Values estimated by a neural network for known or invented materials (not calculations)

Formula & Symmetry & Case & Method & Result \\
\hline
Ca₁₀Y₄Co₁₇ & P3̄m1 & - & ML-DFT (r2SCAN) & largest principal plasma frequency 2.43 eV \\
SrAg2In & Pnma & - & ML-DFT (r2SCAN) & interband imaginary permittivity ε″ at 2 eV 21.1 \\
Cs₂K₄Li₃As₃S₁₂ & I4̄2m & - & ML-r2SCAN+rVV10 shifted to the HSE06 gap & lowest photon energy with direct absorption coefficient α_dir ≥ 10 μm⁻¹ 4.00 eV \\
YScO₃ & P6₃cm & - & ML-DFT (r2SCAN) & highest piezoelectric harvester figure of merit 0.29 GPa \\
GaPO₄ & P6₃mc & - & ML-r2SCAN with spin–orbit coupling & conduction-band spin splitting Δc 0.0 meV \\
KLiSeF₆ & P312 & - & ML-r2SCAN shifted to the HSE06 gap with spin–orbit coupling & index of refraction at 589 nm 1.59 \\
Se₅ScFe & P4/mmm & - & ML-DFT (r2SCAN) & Im(ε) at 633 nm 12.5 \\
Ge₂Te₂SO & P2₁/m & at a temperature of 300 K & ML-r2SCAN+rVV10 & median heat-carrier MFP 15.4 nm \\